Estimates from a network trained on simulations (not simulated directly).

Task: estimate the ML-r²SCAN result for ZnS(110) contacted by Yb3Si5.
Answer: interface energy per unit area -0.48 J m⁻²

Task: estimate the ML-PBEsol result for NCu [R-3m].
Answer: electrical resistivity at 300 K 20.5 μΩ-cm

Task: estimate the ML-r²SCAN result for an ordered TiGe0.5Si0.5(012) slab [P2_1/m].
Answer: surface formation energy 1.43 J m⁻²

Task: estimate the ML-r2SCAN+rVV10 with HSE06 band edges result for the Pm-3m SrMg(100)/Pnma CaMnO3(001) interface (remark: this method failed a lab check).
Answer: n-type Schottky barrier -0.16 eV

Task: estimate the ML-DD-r2SCANH with spin-orbit coupling result for Cd1 Hf1 Li5 O8 Tc1 [P2_1/m].
Answer: predicted bandgap 2.24 eV

Q: What does ML-r2SCAN with hybrid band edges give for a Ti0.8Nd0.2O1.9/monolayer WS2 stack (remark: a learned potential made the glass; this method failed a lab check; 4f levels left out)?
A: The ΔEc (Ti0.8Nd0.2O1.9 relative to WS2) is 0.61 eV.

Task: estimate the ML-r²SCAN result for the (010) surface of ScSbO4 [C2/c].
Answer: ionization potential 8.28 eV

Task: estimate the ML-r²SCAN result for As1 Au1 K3 Na2 P17 [P1].
Answer: κL (avg., isotopically pure, 300 K, r2SCAN-BTE) 0.301 W m⁻¹ K⁻¹